Surrogate-model predictions

ML-estimated HSE06 predicts that Mn incorporated on the Al sublattice paired with interstitial N in aluminium nitride has an association energy (Mn<sub>Al</sub>[0] + N<sub>i</sub>[+] ⇌ (Mn<sub>Al</sub>-N<sub>i</sub>)[+], energy released on pairing) of 1.1 eV.